crystal, space group, functional, intrinsic resistivity at 300 K [micro-ohm cm]
ZrMn2Si2, I4/mmm, ML-r2SCAN, 23
ScIr2In, P4/mmm, ML-r2SCAN, 10
Cu8Ga3, C2/m, ML-r2SCAN, 6
Ce3AlGePdRh6, Amm2, ML-r2SCAN, 64